Values estimated by a neural network for materials that may not exist (not first-principles results)

ML-r²SCAN+rVV10 run on GeMn2Se4 (space group P42/m), (100) surface finished: VBM depth below vacuum = 5.74 eV
ML-r²SCAN with HSE06 band edges run on HgPbP14 (space group Pnma), interstitial H, in the growth that favours it most (remark: further charges may be stable) finished: midgap formation energy = 1.08 eV
ML-r²SCAN run on Y3Ir2Ag (space group P4/mnc) finished: ΔHf = -0.72 eV per atom
ML-r²SCAN with HSE06's shift run on glassy La0.63Ca0.37O1.32 (remark: a learned potential made the glass; this method failed a lab check) finished: estimated Tauc bandgap Eg = 4.67 eV
ML-r²SCAN+rVV10 on a learned potential's paths run on La3CuSiSe7 (space group P63), Cu migration by the interstitial mechanism, charge: 1, path: the easiest finished: E_mig = 0.20 eV
ML-r²SCAN run on Ni7Ag7Ge3Pt44W (space group Pmc21) finished: plasma frequency ωp = 2.92 eV
ML-r²SCAN+rVV10 with HSE06 band edges run on P63/mmc Mg(0001) on Pm-3m SrTiO3(110) (remark: this method failed a lab check) finished: Schottky barrier to the conduction band = 0.09 eV
ML-HSE06 + SOC run on In0.3125Al0.6875As0.3125P0.6875/GaAs1−xPx (x = 0.1875) heterojunction, strained to Al0.9375Ga0.0625As (001) (remark: this method failed a lab check) finished: conduction band offset (second layer relative to the first layer) = -0.01 eV